| Crystal | Space group | Case | Theory | Remark | Result |
|---|---|---|---|---|---|
| calcium | Im-3m, cubic | dilute Mo impurity | ML-r2SCAN meta-GGA | - | impurity solution energy relative to its pure element 1.84 eV |
| CoRh2S4 (20-1) surface | C2/m, monoclinic | - | ML-r2SCAN meta-GGA | - | workfunction 5.37 eV |
| ilmenite-structured ZnTiO3(10−14)/Pb(111) interface | - | - | ML-r2SCAN+rVV10 with HSE06 band edges | - | n-type SBH 0.94 eV |
| Na2ZnSnS4 | I-42m, tetragonal | V_S center | ML-DD-RSH-CAM | further charges may be stable | E(+1/0) - E_VBM 1.44 eV |
| CaSr2O3 (001) surface | Cmcm, orthorhombic | - | ML-r2SCAN meta-GGA | - | ionization potential 4.00 eV |
| PbSi2O5 | C2/c, monoclinic | In_Si center | ML-HSE06 hybrid DFT | further charges may be stable | E(0/-1) - E_VBM 1.01 eV |
| C12H21NO | C222_1, orthorhombic | - | an ML model of an optimally tuned hybrid with spin-orbit coupling | - | predicted Eg 7.91 eV |
| CdSe(0001) with a NbRh overlayer | - | - | ML-r2SCAN meta-GGA | - | specific interfacial energy 0.51 J m⁻² |